Formula & Space group & System & Functional & Result \\
\hline
W2Ga3Mn & Cmmm & (131) surface & ML-RPBE & E_ads(H) from RPBE -0.40 eV \\
BaGeS₂ & P2₁/c & - & ML-r²SCAN and r²SCAN+rVV10 & clamped-ion dielectric permittivity ε(∞) 6.00 \\